Surrogate-model predictions

With ML-DFT-r2SCAN, we obtain for Sb migration by the interstitial mechanism in ZrO2 [P42/nmc] (tetragonal, charge -1) a migration barrier of 1.04 eV.

Calculations on a substitutional phosphorus dopant complexed with vanadium at an interstitial site in diamond cubic silicon with estimated DFT-HSE06 yield an E_bind ((P_Si-vanadium_i)[0] from P_Si[+] + vanadium_i[0] + e⁻, isolated defects minus complex) of 0.51 eV.

Calculations on an iron–oxygen defect pair (Fe_i–O_i) in wurtzite gallium nitride [P6_3mc] with ML-predicted DFT-HSE06 yield an E_bind ((Fe_i-O_i)[0] from Fe_i[0] + O_i[0], isolated defects minus complex) of 1.34 eV.

Calculations on a chlorine–nickel defect pair (Cl_i–Ni_i) in bixbyite yttria with ML-predicted DFT-HSE06 yield an E_bind ((Cl_i-Ni_i)[3+] from Cl_i[+] + Ni_i[2+], isolated defects minus complex) of -0.18 eV.

With estimated DFT-HSE06, we obtain for a carbon–nitrogen defect pair (C_Ge–N_i) in diamond-cubic germanium [Fd-3m] an E_bind ((C_Ge-N_i)[0] from C_Ge[0] + N_i[0], isolated defects minus complex) of 0.98 eV.

With estimated DFT-HSE06, we obtain for a lithium–oxygen defect pair (Li_i–O_i) in c-indium(III) oxide an E_bind (Fermi level at the host's own trapped hole's level, isolated defects minus complex) of -0.74 eV.

Calculations on As on Cd's site next to Si on Te's site in zinc-blende CdTe [F-43m] with ML-predicted DFT-HSE06 yield an E_bind ((As_Cd-Si_Te)[−] from As_Cd[+] + Si_Te[2−], isolated defects minus complex) of 1.07 eV.

With ML-predicted DFT-HSE06, we obtain for Cd on Mg's site next to P on O's site in MgO [Fm-3m] an E_bind ((Cd_Mg-P_O)[−] from Cd_Mg[0] + P_O[−], isolated defects minus complex) of 0.52 eV.

Calculations on a tantalum–titanium defect pair (Ta_Hf–Ti_Hf) in polar orthorhombic hafnia [Pca2_1] with ML-estimated DFT-HSE06 (remark: shallow levels aren't counted) yield a (5−/6−) thermodynamic transition level below the conduction band edge of 0.24 eV.

With ML-predicted DFT-HSE06, we obtain for vanadium (V, which isn't a vacancy) on Si's site next to W on C's site in 4H-SiC [P63mc] (remark: shallow levels aren't counted) a (+/0) thermodynamic transition level above the valence band edge of 2.17 eV.

Calculations on a vacancy–beryllium defect pair (V_O–Be_i) in alpha-quartz silica with ML-estimated DFT-HSE06 yield an E_bind ((V_O-Be_i)[4+] from V_O[2+] + Be_i[2+], isolated defects minus complex) of -2.5 eV.

Calculations on Cl on C's site next to a vacancy of C in C [Fd-3m] with ML-DFT-HSE06 yield an E_bind (neutral pair from neutral constituents, isolated defects minus complex) of 9.95 eV.